Learned estimates of DFT results for materials that may not exist (not calculations):

ML-r²SCAN with HSE06 band edges predicts that a FeB4 contact on 4H-SiC(000-1) (remark: this method failed a lab check) has an electron barrier of 1.06 eV.
ML-r²SCAN+rVV10 with HSE06 band edges predicts that a Nd atom occupying a Ca lattice site in calcium monoselenide in Fm-3m, no. 225 (remark: further charges may be stable; 4f levels left out) has a transition level above valence band (+1/0) of 2.88 eV.